Machine-learning estimates, not calculations

{"compound": "diamond cubic Si", "space_group": "Fd-3m", "system": "complex of a F interstitial and a Na_i interstitial", "method": "ML-estimated HSE06", "remark": "shallow levels aren't counted", "thermodynamic charge transition level (+2/0) from the valence band [eV]": 0.32}
{"compound": "α-Al2O3", "system": "complex of W at an Al site and a Mn interstitial", "method": "ML-estimated HSE06", "remark": "shallow levels aren't counted", "transition level above valence band (+1/0) [eV]": 5.22}